Learned estimates of DFT results for possibly hypothetical materials:

compound  space group  method  vibrational Helmholtz energy A_vib at 200 K [meV per atom]
tetragonal AlInCu2Se4  I-4  ML-r2SCAN  1.9